Estimates from a network trained on simulations for materials that may not exist (not simulated directly):

With ML-r2SCAN+rVV10 with HSE06 band edges, we obtain for P2/c LuTaO4(010) on Pn-3m SiC2N4(100), fit 2 a valence band lineup (LuTaO4 measured from SiC2N4) of -1.5 eV.